Values estimated by a neural network for materials that may not exist

Within ML-r2SCAN meta-GGA, the (20-1) surface of NbON (space group C2/m) (from the bulk band edges) is found to have an IP of 6.9 eV.